# Values estimated by a neural network for known or invented materials

ML-DFT (r2SCAN) predicts that TaOF3 (P212121) has a hole mass of 4.4 m_e.